We used a machine-learned model to estimate what the named method would give for every value below; these are not calculations or measurements. Some random noise has been added.

The value we adopt for the ML-estimated r2SCAN dopant segregation energy (positive if the dopant prefers the semiconductor interior to every interface site) of a single manganese interstitial at the interface that SiGe(001) forms with Li (remark: an idealized interface) is about -0.9 eV.
Here the binding energy (positive if they attract) (between neutral defects) for Re on Ge's site next to Si on Ge's site in diamond-cubic Ge (Fd-3m) is given by ML-estimated HSE06 as 0.2 eV.
Q: What is the ML-estimated HSE06 binding energy (neutral defects, isolated defects minus complex) for a complex of Co incorporated on the Ga sublattice and the Al interstitial in gallium(III) arsenide? A: about 1.91 eV.
Entry for Bi on Si's site next to Hf on Ge's site in zinc-blende SiGe (F-43m, an ordered alloy): ML-estimated HSE06 association energy (neutral defects, positive if bound) = about 1.3 eV.
The short answer is that the ML-estimated HSE06 incremental interstitial binding energy for a single niobium interstitial held at a cluster of one Ga substituted next to a vacancy in diamond-cubic Ge (Fd-3m) (remark: all defects neutral) is 2.82 eV.
In ML-estimated HSE06, the binding energy (positive if they attract) (between neutral defects) associated with a Se vacancy paired with Re substituting for Zn in zinc-blende ZnSe is about 0.7 eV.
The table lists the ML-estimated r2SCAN segregation energy per atom (most stable interface position minus a position inside the semiconductor) for the N_i defect at the interface between Ti3Pd5 and Si(110) (remark: an idealized interface) as about -1.1 eV.
With ML-estimated r²SCAN+rVV10, the relaxed work of adhesion for the Pt(111)-on-La-ended La2SiO5(010) interface carrying 3.2e14 atoms/cm² of oxygen (remark: this method failed a lab check: a work of adhesion's change between two substrates) is 1.5 J/m².
If ML-estimated r2SCAN is used for substitutional selenium on the Si site at the junction of NiP and Si(110) (remark: an idealized interface), the resulting best-site segregation energy is -2.05 eV.
For reference, the ML-estimated HSE06 association energy (neutral pair from neutral constituents, positive if bound) for Na on Ge's site next to Pd on Ge's site in diamond-cubic Ge (Fd-3m) is 1.7 eV.
Estimated binding energy (positive if they attract) (between neutral defects) for an iron–nitrogen defect pair (Fe_Mg–N_i) in B1 magnesium oxide (ML-estimated HSE06): 4.85 eV.
Going by ML-estimated HSE06, the pairing energy (positive means attraction) for neutral pair from neutral constituents for a W–Co defect pair (W_i–Co_Zr) in monoclinic ZrO2 should be 6.5 eV.
Checked the ML-estimated HSE06 interstitial detachment energy (cost of moving the added interstitial far from the cluster, all species neutral) for chlorine at an interstitial site bound to the vacancy-dopant cluster As4V in Ge and got 1.4 eV.
